HfLa electrode on amorphous HfO₂, interfacial oxygen 4.5 nm⁻² / ML-DFT-r2SCAN (remark: a learned potential made the glass) / unrelaxed interfacial separation energy per unit area 3.42 J/m²